Estimated by a model fitted to DFT

β-Ga2O3, Te on O's site next to a vacancy of Ga / ML-estimated HSE06 (remark: shallow levels aren't counted) / transition level above valence band (+5/+3): 1.08 eV
bixbyite In2O3, Cr_i defect and the La-on-In substitution side by side / ML-predicted HSE06 / association energy for La_In(0) + Cr_i(+3) → La_In–Cr_i(+3): 0.17 eV
rutile TiO2 [P42/mnm], nearest-neighbor pair of interstitial sodium and copper at a titanium site / ML-predicted HSE06 / binding energy (attraction positive) for Cu_Ti(+1) + Na_i(+1) → Cu_Ti–Na_i(+2): 0.27 eV
monoclinic ZrO2 [P21/c], nearest-neighbor pair of a Zr_i interstitial and Sr substituting for Zr / surrogate HSE06 / association energy for Sr_Zr(-2) + Zr_i(+1) → Sr_Zr–Zr_i(-1): 0.86 eV
monoclinic HfO2, Cd substituting for Hf next to a S atom occupying an O site / ML-estimated HSE06 (remark: shallow levels aren't counted) / ε(+4/+2) − E_V: 1.36 eV
bulk 2H-WS2, complex of N on the S site and a Ti atom occupying a W site / ML-predicted HSE06 (remark: shallow levels aren't counted) / transition level above valence band (0/-1): 0.06 eV
zinc-blende GaAs [F-43m], arsenic atom occupying a gallium site paired with interstitial cobalt / estimated HSE06 / binding energy of the complex formed via As_Ga(+1) + Co_i(+1) → As_Ga–Co_i(+2): -0.25 eV
ZnS [F-43m], Si on the S site paired with a S vacancy in the 0 charge state, zinc-blende / ML-predicted HSE06 / energy barrier for diffusion (excluding formation): 2.15 eV
wurtzite AlN, nearest-neighbor pair of a Mn atom occupying an Al site and In at an Al site / ML-estimated HSE06 (remark: shallow levels aren't counted) / 0/-1 level relative to the VBM: 2.38 eV
β-Si3N4, nearest-neighbor pair of interstitial Mn and Y in place of one Si atom / estimated HSE06 / stabilization energy of the pair in Y_Si(0) + Mn_i(+2) → Y_Si–Mn_i(+2): 1.89 eV
zinc-blende GaP [F-43m], Ge on Ga's site next to interstitial Cr / ML-predicted HSE06 / binding energy (Fermi level at the valence band's top): -0.54 eV
Al2O3 [R-3c], interstitial Ta diffusion, corundum, charge 0 / surrogate r2SCAN / energy barrier for diffusion (excluding formation): 2.2 eV
InGaZnO4 [P2/m], Li on In's site next to Sc on Ga's site, an ordered alloy / ML-estimated HSE06 / binding energy of the complex formed via Li_In(+1) + Sc_Ga(0) → Li_In–Sc_Ga(+1): 0.16 eV
Y3Al5O12 [Ia-3d], substitutional Cl on the O sublattice diffusing with a O vacancy carrying total charge +1, garnet / surrogate r2SCAN / migration enthalpy: 3.54 eV
A-type La2O3, first-neighbour pair formed by the O interstitial and the Se-on-O substitution / ML-HSE06 (remark: shallow levels aren't counted) / transition level above valence band (+6/+4): 0.41 eV
3C-SiC [F-43m], Be substituting for Si as a nearest neighbour of the Au-on-C substitution / estimated HSE06 (remark: shallow levels aren't counted) / ε(0/-1) measured down from the conduction band edge: 1.03 eV
C-type Y2O3, first-neighbour pair formed by one Ge atom in place of a host Y atom and interstitial Fe / surrogate HSE06 / energy lowering upon pairing, Ge_Y(-1) + Fe_i(+1) → Ge_Y–Fe_i(0): 1.2 eV
orthorhombic Si2N2O, single F atom replacing O and As occupying one N site side by side / ML-HSE06 / binding energy (positive if they attract) (between neutral defects): 0.53 eV
zinc-blende ZnSe, Co in interstitial configuration [-1] / surrogate r2SCAN / migration barrier: 0.61 eV
In0.5Ga0.5As, with In and Ga in alternate (001) planes (the real alloy is mostly random), C_As-F_i pair / estimated HSE06 / binding energy (positive if they attract) (C_As(-1) + F_i(+1) → C_As–F_i(0)): 0.91 eV
periclase (MgO), C_O-Fe_i complex / ML-estimated HSE06 (remark: shallow levels aren't counted) / +3/+2 thermodynamic level (from VBM): 1.33 eV
rutile GeO2, nearest-neighbour pair of Na at an interstitial site and the Sb-on-Ge substitution / ML-predicted HSE06 (remark: shallow levels aren't counted) / +2/0 charge-state transition energy above the VBM: 3.64 eV
C [Fd-3m], arsenic replacing a carbon atom paired with an extra, interstitial manganese atom / estimated HSE06 / equilibrium binding energy at mid-gap: -0.5 eV
HfZrO4 [Pc], Ca on Hf's site next to a vacancy of Zr, an ordered alloy / surrogate HSE06 / binding energy (positive if they attract) (Ca_Hf(-2) + v_Zr(0) → Ca_Hf–v_Zr(-2)): 0.81 eV
Si, 0 state of interstitial W atoms, diamond-cubic / surrogate r2SCAN / energy barrier for diffusion (excluding formation): 1.97 eV
alpha-quartz SiO2 [P3221], complex of a Mg_Si substitution and substitutional zinc on the silicon sublattice / ML-HSE06 / fixed-charge binding energy for Mg_Si(-1) + Zn_Si(-1) → Mg_Si–Zn_Si(-2): 0.9 eV
wurtzite ZnO [P63mc], Sr on Zn's site next to interstitial Cr / ML-estimated HSE06 (remark: shallow levels aren't counted) / transition level for +2/+1 relative to the VBM: 1.5 eV
2H-MoS2 [P63/mmc], Al substituting for Mo and a single In atom replacing Mo on neighbouring sites / ML-predicted HSE06 / binding energy (positive if they attract) (Al_Mo(-2) + In_Mo(-2) → Al_Mo–In_Mo(-4)): -1.19 eV
alpha-SnO [P4/nmm], Mg on Sn's site next to interstitial H / surrogate HSE06 / neutral complex dissociation energy: 0.58 eV
AlAs, +2 state of W in interstitial configuration, zinc-blende / ML-predicted HSE06 / migration barrier: 1.56 eV
hexagonal GaN, C on N's site next to F on N's site / ML-estimated HSE06 / binding energy (positive if they attract) (Fermi level at the valence band's top): 0.01 eV
zinc-blende InP, one Al atom in place of a host In atom and the Al-on-In substitution side by side / ML-predicted HSE06 / binding energy (positive if they attract) (Fermi level at the conduction band's bottom): -0.1 eV